A fitted model's guesses:

Task: estimate the ML-r²SCAN+rVV10 with HSE06 band edges result for Fm-3m NbC(100)/Fd-3m ZnAl2O4(100) (remark: this method failed a lab check).
Answer: Schottky barrier height for electrons 2.32 eV

Task: estimate the ML-r²SCAN+rVV10 with HSE06 band edges result for P6/mmm LaCu2(10-11)/Pnma CaSnO3(001) (remark: this method failed a lab check).
Answer: Schottky barrier height for electrons 0.17 eV

Task: estimate the ML-r²SCAN+rVV10 with HSE06 band edges result for P6_422 TaSi2(0001)/C2/c SrGa4O7(110) (remark: this method failed a lab check).
Answer: Schottky barrier height for electrons 0.59 eV

Q: What does ML-r²SCAN+rVV10 with HSE06 band edges give for P4_2/mnm TaO2(100)/I4/mmm Sr4As2O(101) (remark: this method failed a lab check)?
A: The Schottky barrier height for electrons is 0.70 eV.

Q: What does ML-r²SCAN+rVV10 with HSE06 band edges give for Im-3m W(110) on P-3m1 Ge2Sb2Te5(0001) (remark: this method failed a lab check)?
A: The Schottky barrier height for electrons is 0.03 eV.

Task: estimate the ML-r²SCAN+rVV10 with HSE06 band edges result for Fm-3m HfC(100)/I-42d CuBSe2(101) (remark: this method failed a lab check).
Answer: Schottky barrier height for electrons 1.84 eV

Q: What does ML-r²SCAN+rVV10 with HSE06 band edges give for P6/mmm ZrB2(10-11)/P-3m1 La2O2S(0001) (remark: this method failed a lab check)?
A: The Schottky barrier height for electrons is 1.05 eV.

Q: What does ML-r²SCAN+rVV10 with HSE06 band edges give for I4/mmm WSi2(101)/P4_2/mnm GeO2(100), fit 3 (remark: this method failed a lab check)?
A: The Schottky barrier height for electrons is 0.01 eV.

Q: What does ML-r²SCAN+rVV10 with HSE06 band edges give for Fm-3m CoSi2(111) on C2/c Ta2O5(100) (remark: this method failed a lab check)?
A: The Schottky barrier height for electrons is 0.47 eV.

Q: What does ML-r²SCAN+rVV10 with HSE06 band edges give for P4/mmm FePt(101)/P-3m1 CaMg2Sb2(0001) (remark: this method failed a lab check)?
A: The Schottky barrier height for electrons is 0.51 eV.

Task: estimate the ML-r²SCAN+rVV10 with HSE06 band edges result for I4_1/amd Mo2N(001)/Pnma CaZrO3(100) (remark: this method failed a lab check).
Answer: Schottky barrier height for electrons 1.32 eV

Task: estimate the ML-r²SCAN+rVV10 with HSE06 band edges result for I4/mcm W2B(001) on I-42m Ag2ZnSnS4(001) (remark: this method failed a lab check).
Answer: Schottky barrier height for electrons 0.39 eV

Q: What does ML-r²SCAN+rVV10 with HSE06 band edges give for P4/nmm ZrSiSe(001)/R-3m BaNiF6(10-10) (remark: this method failed a lab check)?
A: The Schottky barrier height for electrons is 0.44 eV.

Task: estimate the ML-r²SCAN+rVV10 with HSE06 band edges result for Fm-3m Ag(111)/P4/nbm BaAl2Te4(100) (remark: this method failed a lab check).
Answer: Schottky barrier height for electrons 0.30 eV

Q: What does ML-r²SCAN+rVV10 with HSE06 band edges give for C2/m NbSb2(001)/R-3m LaCuO2(01-12) (remark: this method failed a lab check)?
A: The Schottky barrier height for electrons is 1.01 eV.

Q: What does ML-r²SCAN+rVV10 with HSE06 band edges give for Cmcm TaB(001) on P4/nmm LaOCl(001) (remark: this method failed a lab check)?
A: The Schottky barrier height for electrons is 1.00 eV.